compound & symmetry & method & result \\
\hline
Li$_4$BH$_{10}$Sb$_3$ & I2$_1$3 & ML-r2SCAN & m$_h$* 2.10 m₀ \\
SnCs$_2$I$_2$Cl$_4$ & I-4 & ML-r2SCAN+rVV10 & m$_h$* 1.99 m₀ \\
C$_{15}$H$_8$F$_3$NO$_2$ & Cc & ML-r2SCAN+rVV10 & m$_h$* 9.5 m₀ \\
SrAs$_2$ & Pc & ML-HSE06 with spin-orbit coupling where it matters, averaged at 300 K, over all directions & average hole effective mass (HSE06) 0.76 m₀ \\